Machine-learned estimates follow: all values approximate what the named method would give, and none is a calculation or measurement. Some random noise has been added.

Here the work of separation for In(101)/TaN-terminated Ta₂N(11-21) with manganese at a dose of 1.2e15 cm^-2 between film and substrate (remark: not checked against measurements) is given by ML-predicted r²SCAN as about 2.6 J m-2.
We report the ML-predicted r²SCAN relaxed work of adhesion for the Ag(001)/HfSi(111) boundary decorated with sulfur impurities at 1.5e15 cm⁻² (remark: not checked against measurements) as about 1.45 J m-2.
Using ML-predicted r²SCAN, we find that the relaxed separation work (lower of the values for leaving the impurity on the film or on the substrate) for the Pd(001)/RuO₂(110) stack with 7.1 atoms of hydrogen per square nanometre between the layers (remark: not checked against measurements) is 0.99 J m-2.
For Pt₃Sn(111) on S-terminated Ti₂SC(0001) with nitrogen impurities at 4.3e14 cm⁻² where the two meet (remark: not checked against measurements), the ML-predicted r²SCAN interfacial work of separation is 0.48 J m-2.
ML-predicted r²SCAN | NiSi₂(110) coated with NiAl(110), with 11.7 atoms of oxygen per square nanometre at the boundary (remark: not checked against measurements) | relaxed film-substrate work of separation | 0.5 J m-2
Based on ML-predicted r²SCAN, the work of separation (relaxed separated slabs minus the joined interface, per unit area, with the impurity on its preferred side) for the Ti(0001)-on-LaScO₃(010) interface carrying sulfur at an areal density of 8.2 nm^-2 (remark: not checked against measurements) is estimated at 1.6 J m-2.
